Surrogate-model predictions

crystal; space group; system; method; remark; result
zincblende zinc telluride; -; Li_Zn–Ca_Zn center; ML-HSE; shallow levels aren't counted; E(0/−1) - E_VBM 0.07 eV
diamond-cubic Ge; Fd-3m; Te on Ge's site next to interstitial Li; estimated HSE; shallow levels aren't counted; E(+3/+1) - E_VBM 0.44 eV
low quartz (silica); -; Li_i–V_O center; ML-estimated HSE; shallow levels aren't counted; E(+3/+1) - E_VBM 1.69 eV
aluminum oxide; C2/m, #12; diffusion of the As_O-V_O complex, θ-phase, singly negative; ML-predicted r²SCAN; -; migration barrier 4.2 eV
monoclinic ZrO2; P21/c; Nb on Zr's site next to interstitial Ni; ML-HSE; -; binding energy (energy cost of separating the pair) for Fermi level at the host's own trapped hole's level -0.46 eV
zinc oxide; P63mc, #186; Co hopping between interstitial positions, wurtzite, singly positive; ML-predicted r²SCAN; -; migration barrier 0.77 eV
cubic boron arsenide; -; C_i–Re_B center; estimated HSE; shallow levels aren't counted; E(+1/0) - E_VBM 1.03 eV
fluorite calcium fluoride; -; As_F–Ag_Ca center; ML-predicted HSE; shallow levels aren't counted; E(0/−1) - E_VBM 4.3 eV